melt-quenched amorphous Mg39Sb19Te42 by ML-r2SCAN meta-GGA (remark: a learned potential made the glass) => static dielectric constant ε_0 18.5
melt-quenched amorphous Si43Te30Se27 by ML-r2SCAN meta-GGA (remark: a learned potential made the glass) => static dielectric constant ε_0 8.8
melt-quenched amorphous 94.7TeO2–5.3Al2O3 (mol%) by ML-r2SCAN meta-GGA (remark: a learned potential made the glass) => static dielectric constant ε_0 20.5
amorphous Al48Bi44Ge8 oxide by ML-r2SCAN meta-GGA (remark: a learned potential made the glass) => static dielectric constant ε_0 15.8
amorphous Ge31As8Te37S24 by ML-r2SCAN meta-GGA (remark: a learned potential made the glass) => static dielectric constant ε_0 16.9
melt-quenched amorphous 57.7SiO2–28.2B2O3–14.1SrO (mol%) by ML-r2SCAN meta-GGA (remark: a learned potential made the glass) => static dielectric constant ε_0 4.90
melt-quenched amorphous 61.1HfO2–18.8Y2O3–10.4La2O3–9.7Al2O3 (mol%) by ML-r2SCAN meta-GGA (remark: a learned potential made the glass) => static dielectric constant ε_0 18.9
melt-quenched amorphous 60SnO2–40SiO2 (mol%) by ML-r2SCAN meta-GGA (remark: a learned potential made the glass) => static dielectric constant ε_0 9.5
melt-quenched amorphous 25Ta2O5–22.1Nb2O5–32.4TiO2–20.6SiO2 (mol%) by ML-r2SCAN meta-GGA (remark: a learned potential made the glass) => static dielectric constant ε_0 18.2
melt-quenched amorphous 58.7Al2O3–41.3ZrO2 (mol%) by ML-r2SCAN meta-GGA (remark: a learned potential made the glass) => static dielectric constant ε_0 12.4
melt-quenched amorphous 75TiO2–20.6Ta2O5–4.4Y2O3 (mol%) by ML-r2SCAN meta-GGA (remark: a learned potential made the glass) => static dielectric constant ε_0 25.3
melt-quenched amorphous Ge31Te51P18 by ML-r2SCAN meta-GGA (remark: a learned potential made the glass) => static dielectric constant ε_0 26.0
melt-quenched amorphous Si61B9Hf16N14 (2.537 g/cc) by ML-r2SCAN meta-GGA (remark: a learned potential made the glass) => static dielectric constant ε_0 18.8
melt-quenched amorphous Nb0.6Hf0.4O2.132N0.112 by ML-r2SCAN meta-GGA (remark: a learned potential made the glass) => static dielectric constant ε_0 21.6
melt-quenched amorphous 78.6Ta2O5–16.1GeO2–5.4TiO2 (mol%) by ML-r2SCAN meta-GGA (remark: a learned potential made the glass) => static dielectric constant ε_0 17.8
melt-quenched amorphous Sr0.58Si0.42O1.05N0.246 by ML-r2SCAN meta-GGA (remark: a learned potential made the glass) => static dielectric constant ε_0 11.4
melt-quenched amorphous 46.7WO3–19.8Ta2O5–33.5SiO2 (mol%) by ML-r2SCAN meta-GGA (remark: a learned potential made the glass) => static dielectric constant ε_0 9.9
amorphous Hf74Y18Zr8 oxide by ML-r2SCAN meta-GGA (remark: a learned potential made the glass) => static dielectric constant ε_0 19.7
amorphous Si59Na17La12Fe12 oxide by ML-r2SCAN meta-GGA (remark: a learned potential made the glass) => static dielectric constant ε_0 7.5
amorphous Ge19Se69S12 by ML-r2SCAN meta-GGA (remark: a learned potential made the glass) => static dielectric constant ε_0 7.27
melt-quenched amorphous Sb26Se24Te50 by ML-r2SCAN meta-GGA (remark: a learned potential made the glass) => static dielectric constant ε_0 38.7
amorphous B62Na28Al10 oxide by ML-r2SCAN meta-GGA (remark: a learned potential made the glass) => static dielectric constant ε_0 5.23
melt-quenched amorphous 63.5HfO2–32.3TiO2–4.2Nb2O5 (mol%) by ML-r2SCAN meta-GGA (remark: a learned potential made the glass) => static dielectric constant ε_0 22.1
melt-quenched amorphous 73.4ZrO2–19Ta2O5–7.6Y2O3 (mol%) by ML-r2SCAN meta-GGA (remark: a learned potential made the glass) => static dielectric constant ε_0 22.1
melt-quenched amorphous 43.4ZrO2–20.5Nb2O5–36.1SiO2 (mol%) by ML-r2SCAN meta-GGA (remark: a learned potential made the glass) => static dielectric constant ε_0 14.3
melt-quenched amorphous 73.5SiO2–24.5CaO–2Al2O3 (mol%) by ML-r2SCAN meta-GGA (remark: a learned potential made the glass) => static dielectric constant ε_0 6.11
melt-quenched amorphous 74Al2O3–20B2O3–6Ta2O5 (mol%) by ML-r2SCAN meta-GGA (remark: a learned potential made the glass) => static dielectric constant ε_0 8.0
melt-quenched amorphous C43Si57 (2.487 g/cc) by ML-r2SCAN meta-GGA (remark: a learned potential made the glass) => static dielectric constant ε_0 13.7
amorphous Cu84Ba16 oxynitride with 43% N by ML-r2SCAN meta-GGA (remark: a learned potential made the glass) => static dielectric constant ε_0 14.6
melt-quenched amorphous 97HfO2–3MgO (mol%) by ML-r2SCAN meta-GGA (remark: a learned potential made the glass) => static dielectric constant ε_0 19.1
melt-quenched amorphous Ge17Si12Se71 by ML-r2SCAN meta-GGA (remark: a learned potential made the glass) => static dielectric constant ε_0 6.87
melt-quenched amorphous Ge13In6As3Se78 by ML-r2SCAN meta-GGA (remark: a learned potential made the glass) => static dielectric constant ε_0 9.9